Machine-learning estimates, not calculations

According to ML-r2SCAN+rVV10, C2/m SrBi2O4(100) on Pnma BaCeO3(001) has an ideal work of separation of 0.52 J m-2.

According to ML-r2SCAN+rVV10, Rb₂P₃ (111) (Fmmm) on a lead selenide (110) (Fm3̄m) substrate has an ideal work of separation of 0.56 J m-2.

According to ML-r2SCAN+rVV10, hafnium dodecaboride (100) (Fm3̄m) on a calcium pyrotantalate (100) (Fd3̄m) substrate (remark: this method failed a lab check: work of separation) has an ideal work of separation of 1.31 J m-2.

According to ML-r2SCAN+rVV10, Nb₅N₆ (0001) (P6₃/mcm) on an aluminum tetraoxycarbide (110) (Cmc2₁) substrate (remark: this method failed a lab check: work of separation) has an ideal work of separation of 2.03 J m-2.

According to ML-r2SCAN+rVV10, niobium phosphide (001) (I4₁md) on a platinum dioxide (010) (Pnnm) substrate (remark: this method failed a lab check: work of separation) has an ideal work of separation of 5.19 J m-2.

According to ML-r2SCAN+rVV10, cadmium sulfide (110) (F4̄3m) on a NaInSe₂ (101̄4) (R3̄m) substrate has an ideal work of separation of 0.56 J m-2.

According to ML-r2SCAN+rVV10, Pa-3 PdSb2(110) on P-6m2 MoP(10-10) has an ideal work of separation of 1.68 J m-2.

According to ML-r2SCAN+rVV10, Al(001) on NiSi(210) (MnP structure) (remark: this method has passed no lab check, and failed one on pairs that react) has an ideal work of separation of 2.63 J m-2.

At the ML-r2SCAN+rVV10 level, Pt₂B (0001) (P6₃/mmc) on a carbon (111) (Fd3̄m) substrate (remark: this method failed a lab check: work of separation) shows an ideal work of separation of 4.37 J m-2.

At the ML-r2SCAN+rVV10 level, Ag₃PSe₄ (010) (Pmn2₁) on a magnesium bromide (0001) (P3̄m1) substrate shows an ideal work of separation of 0.21 J m-2.

According to ML-r2SCAN+rVV10, V₈N (100) (P4₂/mnm) on an YbIn (110) (Pm3̄m) substrate has an ideal work of separation of 3.09 J m-2.

At the ML-r2SCAN+rVV10 level, PrHg (111) (Pm3̄m) on a beryllium oxide (0001)A (P6₃mc) substrate (remark: this method failed a lab check: work of separation) shows an ideal work of separation of 2.03 J m-2.

According to ML-r2SCAN+rVV10, tungsten (111) (Pm3̄n) on a titanium diselenide (0001) (P3̄m1) substrate has an ideal work of separation of 2.57 J m-2.

According to ML-r2SCAN+rVV10, trivanadium silicide (111) (Pm3̄n) on an YNi₂ (111) (Fd3̄m) substrate has an ideal work of separation of 3.44 J m-2.

At the ML-r2SCAN+rVV10 level, BaNb₇O₉ (001) (P4/mmm) on a lead zirconate (001) (Pbam) substrate (remark: this method failed a lab check: work of separation) shows an ideal work of separation of 2.57 J m-2.

According to ML-r2SCAN+rVV10, rubidium trisulfide (100) (Cmc2₁) on an yttrium fluoride (010) (Pnma) substrate has an ideal work of separation of 0.49 J m-2.

At the ML-r2SCAN+rVV10 level, nickel monosilicide (111) (Pnma) on a BaPd (111) (Cmcm) substrate shows an ideal work of separation of 2.51 J m-2.

According to ML-r2SCAN+rVV10, Pm-3m LaSn3(100) on I41/amd Mo2N(001) has an ideal work of separation of 2.17 J m-2.

At the ML-r2SCAN+rVV10 level, nickel monosilicide (111) (Pnma) on a Ta₂AlC (0001) (P6₃/mmc) substrate shows an ideal work of separation of 4.63 J m-2.

According to ML-r2SCAN+rVV10, potassium bismuth sulfide (101̄4) (R3̄m) on a Nb₂Se₉ (001) (P1̄) substrate has an ideal work of separation of 0.3 J m-2.

According to ML-r2SCAN+rVV10, copper(II) sulfide (0001) (P6₃/mmc) on a copper(I) chloride (111)A (F4̄3m) substrate (remark: this method failed a lab check: work of separation) has an ideal work of separation of 0.48 J m-2.

At the ML-r2SCAN+rVV10 level, PdHg (101) (P4/mmm) on an arsenic telluride (001) (C2/m) substrate (remark: this method failed a lab check: work of separation) shows an ideal work of separation of 0.87 J m-2.

According to ML-r2SCAN+rVV10, Ba₃In₂O₆ (001) (I4/mmm) on a SrCuAs (101̄0) (P6₃/mmc) substrate has an ideal work of separation of 1.02 J m-2.

According to ML-r2SCAN+rVV10, copper gallium oxide (011̄2) (R3̄m) on a magnesium antimonate (001) (P4₂/mnm) substrate has an ideal work of separation of 1.17 J m-2.

According to ML-r2SCAN+rVV10, CuBS₂ (101) (I4̄2d) on a magnesium ditelluride (100) (Pa3̄) substrate has an ideal work of separation of 0.69 J m-2.

According to ML-r2SCAN+rVV10, FeCo (110) (Pm3̄m) on an iridium oxide (110) (P4₂/mnm) substrate has an ideal work of separation of 3.09 J m-2.

According to ML-r2SCAN+rVV10, niobium diantimonide (201̄) (C2/m) on a Pd₄Se (110) (P4̄2₁c) substrate has an ideal work of separation of 2.87 J m-2.

At the ML-r2SCAN+rVV10 level, rhodium(III) oxide (001) (Pbcn) on a cadmium selenide (110) (F4̄3m) substrate shows an ideal work of separation of 1.07 J m-2.

According to ML-r2SCAN+rVV10, Pd₃S (110) (Cmcm) on a ScPtSb (100) (F4̄3m) substrate (remark: this method failed a lab check: work of separation) has an ideal work of separation of 2.6 J m-2.

At the ML-r2SCAN+rVV10 level, diyttrium carbide (101̄4) (R3̄m) on a lutetium monosulfide (100) (Fm3̄m) substrate shows an ideal work of separation of 2.25 J m-2.

At the ML-r2SCAN+rVV10 level, niobium digermanide (101̄1) (P6₂22) on a PtSb (101̄0) (P6₃/mmc) substrate shows an ideal work of separation of 1.81 J m-2.

According to ML-r2SCAN+rVV10, barium hexafluorotitanate (101̄0) (R3̄m) on a zinc thioaluminate (100) (Fd3̄m) substrate has an ideal work of separation of 0.58 J m-2.